- Ag2HoAlN4: ML-estimated band gap ~ 1.65 eV
Room-temperature ML-estimated energy gap of Zn0.74Ba0.26F2: 7.0 electron-volts